crystal	space group	system	functional	remark	result
Ba–AlN(000-1) interface	-	-	ML-DFT-r2SCAN	-	interface energy 1.53 J/m^2
W-Co-Ru compound W15CoRu48	Fmm2, no. 42	-	ML-DFT-r2SCAN	-	intraband plasma frequency 3.76 eV
MgIn2Te4 (magnesium indium telluride)	I-42m, no. 121	-	ML-r2SCAN+rVV10	without LO-TO splitting	top zone-centre optical mode 262 cm⁻¹
Sr2Mg2GeSi	Pm, no. 6	-	ML-DFT-r2SCAN	-	intraband plasma frequency 0.56 eV
ReO3–GaAs(110) interface	-	-	ML-r2SCAN with HSE06 band edges	this method failed a lab check	n-type Schottky barrier 0.86 eV
Al2O3 with an Au3Zn overlayer	-	-	ML-DFT-r2SCAN	a learned potential made the glass	unrelaxed W_sep 0.81 J/m^2
In0.125Ga0.875Sb/In0.25Al0.75Sb on GaSb(001)	-	-	ML-HSE06+SOC	this method failed a lab check	barrier height for electrons going from the first layer to the second layer 0.52 eV
C6H16Al10	P-1, no. 2	-	ML-DFT-HSE06	-	estimated band gap 3.90 eV
Sr3CoSb2O9	P63/mmc, no. 194	-	ML-r2SCAN+U	without LO-TO splitting	top zone-centre optical mode 788 cm⁻¹
ZrO2 with a LaTa overlayer	-	-	ML-DFT-r2SCAN	a learned potential made the glass	unrelaxed W_sep 3.37 J/m^2
Al0.8125Ga0.1875Sb/In0.25Al0.25Ga0.5Sb on InAs(001)	-	-	ML-HSE06+SOC	this method failed a lab check	barrier height for electrons going from the first layer to the second layer -0.22 eV
Dy3Sc2Ga3O12	Ia-3d	-	ML-r2SCANh	-	static dielectric constant ε_0 14.1
Cr-Sn-Ba compound CrSnBa3	R-3, no. 148	-	ML-r2SCAN+rVV10	without LO-TO splitting	top zone-centre optical mode 169 cm⁻¹
CoRhCuGe	I41/amd	(112) surface	ML-DFT-r2SCAN	-	E_surf 1.60 J/m^2
Ac-Pt-In compound AcPt2In	Pnma, no. 62	-	ML-DFT-r2SCAN	-	formation enthalpy -1.00 eV/atom
Rb2PdCl3I	P4/m, no. 83	-	ML-r2SCAN+rVV10	-	CBM effective mass 1.07 mₑ
junction between ZnSe0.25S0.75 and AlP0.0625As0.9375, coherently strained to (110)-oriented GaAs	-	-	ML-HSE06+SOC	this method failed a lab check	barrier height for holes going from the first layer to the second layer -0.81 eV
Fe4AlB6 (iron aluminum boride)	Cmmm, no. 65	-	ML-DFT-r2SCAN	-	modulus of rigidity 154 GPa
P-3m1 SrMg2As2(10-11) on I4/mmm Bi2O2Se(112)	-	-	ML-r2SCAN+rVV10 with HSE06 band edges	-	barrier height for holes going from the film to the substrate 1.01 eV
Mg3Cu4P4 (magnesium copper phosphide)	Pm, no. 6	-	ML-DFT-r2SCAN	-	bulk modulus B_0 93 GPa
a-Ga2O3-Al2O3-MgO (39.6 mol% Al2O3 and 19.8 mol% MgO, balance Ga2O3)	-	-	ML-DFT-r2SCAN	a learned potential made the glass	formation energy per atom -2.69 eV/atom
Al(111) on a ScN(001) (rock salt structure) substrate	-	-	ML-r2SCAN+rVV10	this method failed a lab check	ideal work of separation 1.30 J/m^2
Sr3Be3ZnCd9Te12S4	Cm, no. 8	Cd_i center	ML-r2SCAN+rVV10 with HSE06 band edges	further charges may be stable	(1+/0) donor level above the valence band 1.33 eV
Li3BeCuTe3	R3m	-	ML-r2SCAN+rVV10	-	modulus of rigidity 22.7 GPa